Values estimated by a neural network for materials that may not exist (not simulated directly):

formula, method, remark, electron barrier from the first layer into the second [eV]
"junction between GaAs and GaP, coherently strained to (001)-oriented GaAs", ML-HSE06 with spin–orbit coupling, this method failed a lab check, 0.02